These calculated values have been blurred a little, so none is exact

With approximate HSE06, we obtain for a vacancy on the gallium site paired with an extra, interstitial hydrogen atom in crystalline InGaZnO4, with Ga and Zn ordered in rows (remark: v_Ga can rearrange into a lower defect) a binding energy for v_Ga(-3) + H_i(+1) → v_Ga–H_i(-2) of 3.23 eV.

Calculations on Al_int, q = +1 in WS2 (space group P63/mmc) (bulk 2H) with approximate r2SCAN (remark: r2SCAN's barrier changed by -0.12 eV from the smaller supercell to the larger, so it may not be converged in the cell's size) yield a migration enthalpy (within the (0 0 1) plane) of 1.44 eV.

With approximate r2SCAN, we obtain for interstitial Hf atoms, q = +4 in ZrSiO4 (zircon-type) a kinetic barrier to long-range diffusion (along [0 0 1]) of 0.75 eV.

With approximate HSE06, we obtain for an Al atom occupying a C site paired with Sn at a C site in cubic diamond (C) a binding energy of the complex formed via Al_C(-1) + Sn_C(0) → Al_C–Sn_C(-1) of -1.41 eV.

Calculations on interstitial W, q = +2 in SnO (tetragonal, unpaired electrons: 2) with approximate r2SCAN (remark: The search reached its limit of time before it had tried every likely hop, so a lower path is likelier than usual; r2SCAN's barrier changed by +0.36 eV from the smaller supercell to the larger, so it may not be converged in the cell's size; If the spin changes on the way, to 0 unpaired electrons, the barrier in r2SCAN could be as low as 2.15 eV; If the spin changes on the way, to 0 unpaired electrons, the barrier in HSE06 could be as low as 2.08 eV) yield a long-range migration barrier (within the (0 0 1) plane) of 2.27 eV.

Calculations on In_Sn with a neighbouring V_Sn [-5] in SnO2 (space group P42/mnm) (rutile) with approximate r2SCAN (remark: r2SCAN's barrier changed by -0.46 eV from the smaller supercell to the larger, so it may not be converged in the cell's size; The guest and the vacancy have formal charges of one sign, so they may repel, and be kept together only by the definition) yield a migration energy (in all three dimensions) of 2.2 eV.

With approximate HSE06, we obtain for an interstitial H atom adjacent to C at an interstitial site in diamond cubic Si (space group Fd-3m) a binding energy associated with C_i(0) + H_i(0) → C_i–H_i(0) of 2.79 eV.

With approximate HSE06, we obtain for Sc replacing a Hf atom next to a Sr_Hf substitution in ferroelectric orthorhombic HfO2 a ε(0/-1) referenced to the valence band edge of 0.93 eV.

Calculations on the N_O-Si_Hf complex in Hf0.5Zr0.5O2 in hafnia's polar orthorhombic form, with Hf and Zr in alternate (001) planes with approximate HSE06 (remark: N_O–Si_Hf(+4) has rearranged away from the named sites) yield an energy of the +4/+3 transition below the conduction band bottom of 4.25 eV.

With approximate HSE06, we obtain for interstitial W [+2] in wurtzite GaN (unpaired electrons: 2) a long-range migration barrier (within the (0 0 1) plane) of 1.37 eV.

Calculations on F on O's site next to a vacancy of Al in α-Al2O3 with approximate HSE06 (remark: v_Al can rearrange into a lower defect) yield a binding energy (positive if they attract) (F_O(+1) + v_Al(-2) → F_O–v_Al(-1)) of 1.9 eV.

With approximate HSE06, we obtain for a nearest-neighbor pair of a fluorine interstitial and substitutional antimony on the silicon sublattice in zinc-blende SiGe (an ordered alloy) (remark: F_i can rearrange into a lower defect) a defect-pair binding energy for Sb_Si(+1) + F_i(-1) → Sb_Si–F_i(0) of 0.6 eV.

With approximate HSE06, we obtain for a germanium atom occupying a zirconium site paired with substitutional scandium on the zirconium sublattice in monoclinic ZrO2 a binding energy associated with Ge_Zr(-2) + Sc_Zr(-1) → Ge_Zr–Sc_Zr(-3) of -0.21 eV.

Calculations on vanadium interstitial migration in zinc-blende ZnTe (neutral charge state, unpaired electrons: 3) with approximate HSE (remark: The search reached its limit of time before it had tried every likely hop, so a lower path is likelier than usual; In r2SCAN, at the highest saddle, a mostly filled level lies 0.31 eV above the host's conduction edge, so with that method's gap the defect may not hold this charge there; If the spin changes on the way, to 5 unpaired electrons, the barrier in r2SCAN could be as low as 0.73 eV; If the spin changes on the way, to 5 unpaired electrons, the barrier in HSE06 could be as low as 0.82 eV) yield a 3D migration barrier of 0.6 eV.

With approximate HSE06, we obtain for the nearest-neighbour configuration of Ga on the Si sublattice and Ge on the Si sublattice in 4H-SiC a (0/-1) level measured from the valence band maximum of 0.29 eV.

With approximate HSE06, we obtain for interstitial H immediately neighbouring Si occupying one B site in cubic BAs (space group F-43m) a pair binding energy (Si_B(+1) + H_i(-1) → Si_B–H_i(0)) of 1.34 eV.